Machine-learning estimates for known or invented materials (not first-principles results):

HZn [Pm3̄m, No. 221] by ML-r2SCAN meta-GGA -> Debye temperature θD from the average phonon frequency 1073 K
YLu₃Te₄O₁₄ [P6̄2m, No. 189] by ML-r²SCAN+U -> Debye temperature θD from the average phonon frequency 621 K
magnesium molybdate [F4̄3m, No. 216] by ML-r2SCAN meta-GGA -> Debye temperature θD from the average phonon frequency 749 K
SrAgP [P6̄2m, No. 189] by ML-r2SCAN meta-GGA -> Debye temperature θD from the average phonon frequency 265 K